# Machine-learning estimates for real and hypothetical materials

non-crystalline Ti$_{0.64}$Hf$_{0.22}$Sr$_{0.1}$Si$_{0.04}$O$_{1.478}$N$_{0.281}$ was studied in ML-DFT (r2SCAN) (remark: a learned potential made the glass), where its zero-frequency dielectric constant equals 24.5.

Within ML-DFT (r2SCAN), non-crystalline Ta$_{15}$Se$_{85}$ (at.%) (remark: a learned potential made the glass) is found to have a zero-frequency dielectric constant of 11.4.

non-crystalline (SnO$_{2}$)$_{0.758}$(In$_{2}$O$_{3}$)$_{0.149}$(Al$_{2}$O$_{3}$)$_{0.093}$ was studied in ML-DFT (r2SCAN) (remark: a learned potential made the glass), where its zero-frequency dielectric constant equals 14.3.

Within ML-DFT (r2SCAN), amorphous Si67Zr17Al9Ca7 oxynitride with 33% N (remark: a learned potential made the glass) is found to have a zero-frequency dielectric constant of 8.9.

Within ML-DFT (r2SCAN), non-crystalline Si$_{0.65}$Y$_{0.18}$B$_{0.17}$O$_{0.99}$N$_{0.557}$ (remark: a learned potential made the glass) is found to have a zero-frequency dielectric constant of 7.9.

non-crystalline In$_{9}$As$_{5}$Sb$_{24}$Se$_{62}$ (at.%) was studied in ML-DFT (r2SCAN) (remark: a learned potential made the glass), where its zero-frequency dielectric constant equals 24.6.

Within ML-DFT (r2SCAN), non-crystalline (HfO$_{2}$)$_{0.65}$(SiO$_{2}$)$_{0.26}$(GeO$_{2}$)$_{0.09}$ (remark: a learned potential made the glass) is found to have a zero-frequency dielectric constant of 12.5.

non-crystalline Ta$_{13}$Te$_{44}$Se$_{43}$ (at.%) was studied in ML-DFT (r2SCAN) (remark: a learned potential made the glass), where its zero-frequency dielectric constant equals 22.7.

Within ML-DFT (r2SCAN), amorphous Ga5Se70S25 (remark: a learned potential made the glass) is found to have a zero-frequency dielectric constant of 7.5.

non-crystalline Ge$_{23}$Te$_{45}$Se$_{32}$ (at.%) was studied in ML-DFT (r2SCAN) (remark: a learned potential made the glass), where its zero-frequency dielectric constant equals 16.3.

Within ML-DFT (r2SCAN), non-crystalline Hf$_{0.66}$Si$_{0.22}$Y$_{0.12}$O$_{1.316}$N$_{0.416}$ (remark: a learned potential made the glass) is found to have a zero-frequency dielectric constant of 17.5.

non-crystalline (SiO$_{2}$)$_{0.369}$(ZrO$_{2}$)$_{0.357}$(Ta$_{2}$O$_{5}$)$_{0.134}$(Y$_{2}$O$_{3}$)$_{0.14}$ was studied in ML-DFT (r2SCAN) (remark: a learned potential made the glass), where its zero-frequency dielectric constant equals 14.4.

non-crystalline (SnO$_{2}$)$_{0.462}$(B$_{2}$O$_{3}$)$_{0.215}$(In$_{2}$O$_{3}$)$_{0.2}$(Nb$_{2}$O$_{5}$)$_{0.123}$ was studied in ML-DFT (r2SCAN) (remark: a learned potential made the glass), where its zero-frequency dielectric constant equals 13.3.

non-crystalline (Y$_{2}$O$_{3}$)$_{0.681}$(SiO$_{2}$)$_{0.319}$ was studied in ML-DFT (r2SCAN) (remark: a learned potential made the glass), where its zero-frequency dielectric constant equals 15.9.

Within ML-DFT (r2SCAN), non-crystalline Si$_{35}$B$_{35}$O$_{30}$ (at.%, 2.031 g/cm3) (remark: a learned potential made the glass) is found to have a zero-frequency dielectric constant of 10.4.

non-crystalline Ga$_{12}$Sb$_{21}$Se$_{67}$ (at.%) was studied in ML-DFT (r2SCAN) (remark: a learned potential made the glass), where its zero-frequency dielectric constant equals 20.7.

non-crystalline (SiO$_{2}$)$_{0.6}$(TiO$_{2}$)$_{0.26}$(HfO$_{2}$)$_{0.14}$ was studied in ML-DFT (r2SCAN) (remark: a learned potential made the glass), where its zero-frequency dielectric constant equals 7.6.

non-crystalline (SiO$_{2}$)$_{0.693}$(Ta$_{2}$O$_{5}$)$_{0.242}$(Al$_{2}$O$_{3}$)$_{0.065}$ was studied in ML-DFT (r2SCAN) (remark: a learned potential made the glass), where its zero-frequency dielectric constant equals 7.35.

non-crystalline (Al$_{2}$O$_{3}$)$_{0.883}$(Lu$_{2}$O$_{3}$)$_{0.058}$(WO$_{3}$)$_{0.058}$ was studied in ML-DFT (r2SCAN) (remark: a learned potential made the glass), where its zero-frequency dielectric constant equals 9.1.

Within ML-DFT (r2SCAN), amorphous Si72Na28 oxide (remark: a learned potential made the glass) is found to have a zero-frequency dielectric constant of 5.14.

non-crystalline (SiO$_{2}$)$_{0.78}$(HfO$_{2}$)$_{0.22}$ was studied in ML-DFT (r2SCAN) (remark: a learned potential made the glass), where its zero-frequency dielectric constant equals 5.51.

amorphous Al77Mg12Zr11 oxide was studied in ML-DFT (r2SCAN) (remark: a learned potential made the glass), where its zero-frequency dielectric constant equals 10.2.

Within ML-DFT (r2SCAN), non-crystalline Si$_{3}$B$_{35}$C$_{26}$N$_{36}$ (at.%, 2.987 g/cm3) (remark: a learned potential made the glass) is found to have a zero-frequency dielectric constant of 9.3.

non-crystalline Si$_{57}$N$_{24}$H$_{19}$ (2.154 g/cm3) was studied in ML-DFT (r2SCAN) (remark: a learned potential made the glass), where its zero-frequency dielectric constant equals 10.4.

non-crystalline Si$_{0.65}$Al$_{0.2}$Y$_{0.15}$O$_{1.467}$N$_{0.239}$ was studied in ML-DFT (r2SCAN) (remark: a learned potential made the glass), where its zero-frequency dielectric constant equals 7.26.

amorphous Hf56La18Nb16Mg10 oxide was studied in ML-DFT (r2SCAN) (remark: a learned potential made the glass), where its zero-frequency dielectric constant equals 20.6.

Within ML-DFT (r2SCAN), amorphous In40Hf34Zn16Sn10 oxide (remark: a learned potential made the glass) is found to have a zero-frequency dielectric constant of 17.0.

non-crystalline (WO$_{3}$)$_{0.84}$(HfO$_{2}$)$_{0.16}$ was studied in ML-DFT (r2SCAN) (remark: a learned potential made the glass), where its zero-frequency dielectric constant equals 11.0.

Within ML-DFT (r2SCAN), amorphous Se69Ba31 oxide (remark: a learned potential made the glass) is found to have a zero-frequency dielectric constant of 10.2.

non-crystalline Si$_{0.87}$Ba$_{0.13}$O$_{0.748}$N$_{0.748}$ was studied in ML-DFT (r2SCAN) (remark: a learned potential made the glass), where its zero-frequency dielectric constant equals 7.9.

Within ML-DFT (r2SCAN), non-crystalline (Nb$_{2}$O$_{5}$)$_{0.65}$(Li$_{2}$O)$_{0.35}$ (remark: a learned potential made the glass) is found to have a zero-frequency dielectric constant of 20.4.

non-crystalline (La$_{2}$O$_{3}$)$_{0.379}$(TiO$_{2}$)$_{0.621}$ was studied in ML-DFT (r2SCAN) (remark: a learned potential made the glass), where its zero-frequency dielectric constant equals 24.2.